Tl3AgMo2O8 (P-3m1), (11-20) surface by ML-r²SCAN -> IP 6.20 eV
FrSnAs(10-13) surface (P63mc, #186) by ML-r²SCAN -> IP 2.62 eV
PbFe4S4 (Pa-3), (111) surface by ML-r²SCAN -> IP 5.09 eV
silicon disulfide(100) surface (Fd-3m, #227) by ML-r²SCAN -> IP 6.22 eV